Estimated by a model fitted to DFT

estimated HSE predicts that the (O_{Ge}–Zr_{Ge}) defect complex in germanium (Ge) has a binding energy (positive if they attract) (O_Ge(-2) + Zr_Ge(0) → O_Ge–Zr_Ge(-2)) of 1.53 eV.
estimated HSE predicts that the (As_{O}–Ca_{Hf}) defect complex in m-hafnium(IV) oxide (remark: shallow levels aren't counted) has a transition level above valence band (0/-1) of 2.74 eV.
ML-predicted HSE gives the (As_{O}–Hf_{Ga}) defect complex in monoclinic gallium sesquioxide a binding energy (positive if they attract) (between neutral defects) of 1.75 eV.
surrogate HSE predicts that Si on N's site next to W on Ga's site in wurtzite GaN [P63mc] has a binding energy (positive if they attract) (Fermi level at the valence band's top) of -0.79 eV.
ML-estimated HSE gives the (Beᵢ–Fᵢ) defect complex in elemental silicon (Si) a binding energy (positive if they attract) (Fermi level at the conduction band's bottom) of 0.75 eV.
ML-estimated HSE predicts that the (P_{Hf}–P_{Zr}) defect complex in hafnium zirconate (HfZrO₄) [Pc] (ordered alloy) (remark: shallow levels aren't counted) has a transition level above valence band (0/-2) of 4.44 eV.
estimated HSE predicts that Li on Al's site next to interstitial Cl in wurtzite AlN [P63mc] (remark: shallow levels aren't counted) has a transition level below conduction band (+1/0) of 4.83 eV.
estimated HSE gives the (Cd_{In}–Sb_{In}) defect complex in indium monophosphide (InP) (remark: shallow levels aren't counted) a transition level above valence band (+1/0) of 1.11 eV.